Estimates, from a fitted model

Columns: ML-estimated band gap [electron volts]; ML-estimated bulk modulus [GPa]
Tl₀.₈In₀.₉Sn₀.₁Se₂: 1.7 24.4
H5P3O10: 7.9 22.3
Cd₅Sb₀.₁S₀.₉Se₄: 1.8 54
Au₂K₃GeS₁₁: 2.1 18.8
KNb₃S₂O₁₂: 3.4 46.8
RbMgAuO3: 2.6 46.0
Ba₅Sb₀.₆V₂.₄O₁₂F (P6₃/m, No. 176): 3.8 65
AlBiS9Y4: 2.0 67
HfSe₁.₉S₀.₁: 1.2 36.3
LaGd3S6 (P21/m): 2.2 76
Ag₆PO₅F: 2.2 78
In₂Na₂Te₆Si: 1.8 18.7
Sm3BiO6: 3.1 116
CdAg₂GeSe₄: 1.4 49.5
CuCrN2: 0.8 185
CuYCaI₃: 1.6 25.0
Cu₀.₈Co₀.₂Re₂O₈: 2.4 31.7
TeGeH₄O₄N₂: 3.7 23.6
Sc₃Si₂S₈Cl: 2.5 43.7
CoCsI₃: 2.2 13.4
Rb₀.₉Cs₂.₁Sb₂I₉: 2.0 11.5
InN₀.₉F₀.₁: 1.5 134
Ba₃Ho₂Ta₄S₁₆: 1.5 53
ZrTb₃Si₃O₉Br₂: 4.6 101